Approximate values from a learned model (not simulated directly)

ML palladium diselenide in contact with vanadium diselenide
functional: ML-r²SCAN+rVV10
work per unit area to rigidly separate the interface: 0.29 J m-2

Hg4YTe5 in I4/mmm
functional: ML-r2SCAN
ωp: 2.95 eV

rhodium in P63/mmc, dilute Ta dopant
functional: ML-r2SCAN
ΔH_sol (elemental solute reference): -2.23 eV

Cs4HBrF2 in P2/m
functional: ML-r²SCAN+rVV10
electron effective mass m*: 0.75 m0

K3(O2)I in P4/mmm
functional: ML-HSEsol
predicted band gap: 2.91 eV

NbPtAl2 in P4/mmm
functional: ML-r2SCAN
predicted band gap: 0.00 eV

Mn2AuN in P63/mmc, (0001) surface
functional: ML-r2SCAN
ΔE_S* (r2SCAN): -2.00 eV

HfRhY in P-62c, (0001) surface
functional: ML-r2SCAN
surface formation energy: 1.46 J m-2

CuInCr4As8 in F-43m, Cu and In on each other's sites, charge: 0
functional: ML-r2SCAN
antisite pair formation energy (nearby sites): 0.35 eV

amorphous P36Sn35Zn29 oxide
functional: ML-r2SCAN
remark: a learned potential made the glass
static k value: 9.9

lanthanum dicarbide/gallium nitride (0001)
functional: ML-r²SCAN with HSE06 band edges
remark: this method failed a lab check
n-type SBH: 0.40 eV

Si34H31NO2 in P1
functional: ML-r²SCAN+rVV10
predicted band gap: 1.91 eV

Cr2HfO8 in Pmn21
functional: ML-r2SCAN
static εr: 11.3

In0.5625Al0.125Ga0.3125As/In0.8125Al0.1875As0.3125P0.6875 on AlP0.375Sb0.625(110)
functional: ML-HSE06 + SOC
remark: this method failed a lab check
valence band step from the second layer to the first layer: 0.31 eV

Ni5PdBe4Zn3(010) surface in Cmmm
functional: ML-RPBE
nitrogen adsorption energy calculated with the RPBE functional: 1.53 eV

TiSn3Ge4O16 in P21/c
functional: ML-r²SCAN+rVV10
E_f: -2.08 eV/atom